crystal; functional; result
Al0.5Ga0.5N/In0.0625Al0.1875Ga0.75N on ZnO(0001); ML-HSE06 + SOC; predicted band gap of In0.0625Al0.1875Ga0.75N 3.22 eV
interface of Al0.6875Ga0.3125N with In0.0625Al0.9375N (substrate: Al0.35Ga0.65N(0001)); ML-HSE06 + SOC; predicted band gap of In0.0625Al0.9375N 4.96 eV
interface of Al0.375Ga0.625Sb with In0.5Al0.5As0.5Sb0.5 (substrate: InP(001)); ML-HSE06 + SOC; predicted band gap of In0.5Al0.5As0.5Sb0.5 1.08 eV
interface of CdTe with Cd0.5Mg0.5Te (substrate: Zn0.5Cd0.5Te(001)); ML-HSE06 + SOC; predicted band gap of Cd0.5Mg0.5Te 2.06 eV
interface of Al0.0625Ga0.9375As with Al0.3125Ga0.6875As0.5P0.5 (substrate: InP(001)); ML-HSE06 + SOC; predicted band gap of Al0.3125Ga0.6875As0.5P0.5 1.22 eV
interface of In0.0625Al0.9375N with ZnO (substrate: GaN(0001)); ML-HSE06 + SOC; predicted band gap of ZnO 2.53 eV
interface of In0.375Al0.5625Ga0.0625As with AlAs0.125P0.875 (substrate: InP(001)); ML-HSE06 + SOC; predicted band gap of AlAs0.125P0.875 1.44 eV
interface of Si0.9375Ge0.0625 with Si0.1875Ge0.8125 (substrate: Si0.75Ge0.25(110)); ML-HSE06 + SOC; predicted band gap of Si0.1875Ge0.8125 0.595 eV
interface of Al0.1875Ga0.8125As with Al0.875Ga0.125As0.875P0.0625Sb0.0625 (substrate: In0.625Ga0.375P(110)); ML-HSE06 + SOC; predicted band gap of Al0.875Ga0.125As0.875P0.0625Sb0.0625 1.82 eV
interface of In0.1875Al0.0625Ga0.75Sb with InAs0.5625P0.4375 (substrate: InAs(001)); ML-HSE06 + SOC; predicted band gap of InAs0.5625P0.4375 0.622 eV
interface of Al0.8125Ga0.1875As0.25Sb0.75 with GaAs0.9375Sb0.0625 (substrate: InAs(001)); ML-HSE06 + SOC; predicted band gap of GaAs0.9375Sb0.0625 0.266 eV
interface of Si0.65625Ge0.3125Sn0.03125 with Al0.3125Ga0.6875As0.75Sb0.25 (substrate: Si0.75Ge0.25(001)); ML-HSE06 + SOC; predicted band gap of Al0.3125Ga0.6875As0.75Sb0.25 1.02 eV
Al0.6875Ga0.3125As0.1875Sb0.8125/Al0.25Ga0.75Sb on GaSb(001); ML-HSE06 + SOC; predicted band gap of Al0.25Ga0.75Sb 0.89 eV
interface of Al0.75Ga0.25As0.5P0.5 with In0.125Al0.0625Ga0.8125As0.6875Sb0.3125 (substrate: Al0.9375Ga0.0625As(001)); ML-HSE06 + SOC; predicted band gap of In0.125Al0.0625Ga0.8125As0.6875Sb0.3125 0.81 eV
interface of In0.4375Al0.5625As0.375P0.625 with AlAs0.75P0.25 (substrate: Al0.125Ga0.875P(001)); ML-HSE06 + SOC; predicted band gap of AlAs0.75P0.25 1.72 eV
InAs0.25P0.75/AlAs0.1875Sb0.8125 on Al0.625Ga0.375Sb(001); ML-HSE06 + SOC; predicted band gap of AlAs0.1875Sb0.8125 1.40 eV
interface of ZnSe0.6875Te0.3125 with In0.625Al0.3125Ga0.0625P (substrate: GaAs(001)); ML-HSE06 + SOC; predicted band gap of In0.625Al0.3125Ga0.0625P 2.20 eV
interface of Al0.75Ga0.25P with Al0.8125Ga0.1875As (substrate: GaP(001)); ML-HSE06 + SOC; predicted band gap of Al0.8125Ga0.1875As 1.55 eV
GaAs0.8125P0.1875/In0.3125Al0.25Ga0.4375P on GaAs(001); ML-HSE06 + SOC; predicted band gap of In0.3125Al0.25Ga0.4375P 2.05 eV
interface of Hg0.4375Cd0.5625Se with Cd0.5Mg0.5S (substrate: AlAs(001)); ML-HSE06 + SOC; predicted band gap of Cd0.5Mg0.5S 3.12 eV
interface of CdTe with Hg0.375Cd0.625S0.3125Te0.6875 (substrate: CdTe(001)); ML-HSE06 + SOC; predicted band gap of Hg0.375Cd0.625S0.3125Te0.6875 0.472 eV
GaAs/In0.6875Ga0.3125P on GaAs0.625P0.375(110); ML-HSE06 + SOC; predicted band gap of In0.6875Ga0.3125P 1.63 eV
interface of GaAs with InAs0.375P0.625 (substrate: InP(001)); ML-HSE06 + SOC; predicted band gap of InAs0.375P0.625 0.95 eV
interface of In0.1875Al0.375Ga0.4375As with In0.625Ga0.375P (substrate: GaAs(001)); ML-HSE06 + SOC; predicted band gap of In0.625Ga0.375P 1.74 eV
interface of In0.5Al0.0625Ga0.4375As with GaAs0.8125P0.1875 (substrate: In0.25Al0.75As(001)); ML-HSE06 + SOC; predicted band gap of GaAs0.8125P0.1875 1.10 eV
AlAs0.6875Sb0.3125/In0.375Ga0.625As0.0625Sb0.9375 on GaAs(001); ML-HSE06 + SOC; predicted band gap of In0.375Ga0.625As0.0625Sb0.9375 0.271 eV
interface of In0.5Ga0.5P with In0.3125Al0.25Ga0.4375P (substrate: In0.49Ga0.51As(110)); ML-HSE06 + SOC; predicted band gap of In0.3125Al0.25Ga0.4375P 1.48 eV
interface of ZnS0.3125Se0.1875Te0.5 with GaAs (substrate: GaAs0.3125P0.6875(001)); ML-HSE06 + SOC; predicted band gap of GaAs 1.43 eV
interface of In0.375Ga0.625As0.1875P0.8125 with Al0.375Ga0.625As0.6875Sb0.3125 (substrate: AlAs(001)); ML-HSE06 + SOC; predicted band gap of Al0.375Ga0.625As0.6875Sb0.3125 1.36 eV
interface of In0.3125Ga0.6875P with In0.5Al0.5P (substrate: In0.25Al0.75As(001)); ML-HSE06 + SOC; predicted band gap of In0.5Al0.5P 1.99 eV
interface of GaAs0.1875P0.8125 with In0.1875Ga0.8125As0.4375P0.5625 (substrate: GaAs(001)); ML-HSE06 + SOC; predicted band gap of In0.1875Ga0.8125As0.4375P0.5625 1.65 eV
interface of Al0.375Ga0.625As0.25Sb0.75 with Zn0.875Mg0.125S (substrate: InP(001)); ML-HSE06 + SOC; predicted band gap of Zn0.875Mg0.125S 2.07 eV